ML-r²SCAN predicts that the (Mg_Zn + Zn_Mg) defect complex in hexagonal Mg2PtZn [P63/mmc] (charge: 0) has an energy to exchange two nearby atoms of 0.5 eV.
ML-HSE06 with spin–orbit coupling predicts that the junction between InAs and In0.0625Al0.9375P0.125Sb0.875, strained to In0.125Al0.875Sb (001) (remark: this method failed a lab check) has an electron barrier from the first layer into the second of 1.3 eV.
ML-r2SCAN+rVV10 predicts that ML HfS2 on a ZrTe2 electrode has a unrelaxed work of separation of 0.2 J/m².
ML-r2SCAN+rVV10 predicts that Si0.93B0.07O1.429N0.357 glass (remark: a learned potential made the glass) has a formation energy of -2.5 eV/atom.
ML-r2SCAN+D3 gives As23Sb10S67 glass (remark: a learned potential made the glass) a formation energy of -0.1 eV/atom.
ML-HSE06 predicts that cubic Cs2RbLuCrH9 [Fm-3m] has an estimated band gap of 4.2 eV.
ML-r2SCAN+rVV10 predicts that PoRu2SeBr12 [I4122] has a bulk modulus of 15 GPa.
ML-r²SCAN gives monoclinic V4Co2Ag3Pd3 [P21/m] a formation energy of -0.1 eV/atom.
ML-r2SCAN+rVV10 gives monoclinic MgIn4Sb4Te (11-4) [Cm] a surface energy of 0.5 J/m2.
ML-r²SCAN gives 41.8Al2O3·38.3SiO2·19.9SrO glass (remark: a learned potential made the glass) a formation energy of -3.1 eV/atom.
ML-r²SCAN predicts that monoclinic Sr8Zn2Al [C2/m] has a formation energy of -0.1 eV/atom.
ML-r²SCAN gives trigonal Re2Ba (0001) [P-3m1] a work function of 2.6 eV.
an ML model of a dielectric-dependent hybrid with spin–orbit coupling gives the junction between β-Ga0.75Al1.25O3 and β-Ga1.25Al0.75O3, strained to β-Al0.75Lu1.25O3 (010) (remark: this method failed a lab check) an electron barrier from the first layer into the second of -0.5 eV.
ML-r²SCAN gives In solute in Pt at 800 K a free energy of segregation to grain boundaries of -0.2 eV.
ML-r²SCAN gives the a-SiO2/a-HfO2 interface with SrO_x interlayer (Sr dose 10.9×10¹⁴ cm⁻²) (remark: a learned potential made the glass; this method failed a lab check; the HfO2 is largely crystalline) a threshold shift of -1.15 V.
ML-r2SCAN+D4 predicts that rhombohedral BaBON [R-3c] has an estimated band gap of 3.3 eV.
ML-r2SCAN+U predicts that monoclinic BaCaCoO4 [P21/m] (300 K) has an isotopically pure lattice thermal conductivity of 1.6 W/(m K).
ML-r²SCAN predicts that the (20-1) surface of MgTi2Te4 [C2/m] has a surface energy of 0.2 J/m2.
ML-r²SCAN predicts that the (0001) surface of CdAs4Te7 [P-3m1] has a surface energy of 0.1 J/m2.
ML-r²SCAN predicts that tetragonal Nb4NGe5Sb5 (001) [P4/n] has a surface energy of 0.7 J/m2.
ML-r²SCAN predicts that a Pd2As/Ga2AsSb(001) Schottky contact has an interface energy of 0.3 J/m².
ML-r²SCAN predicts that Ca3Ga2O6 [P42/m] has a hole mass of 2.4 m_e.
ML-r2SCAN+rVV10 predicts that amorphous Sb61Co39 oxynitride with 58% N (remark: a learned potential made the glass) has a formation energy of -0.6 eV/atom.
ML-HSE06 predicts that Mo(SO4)2 [P-1] has an electronic permittivity of 3.0.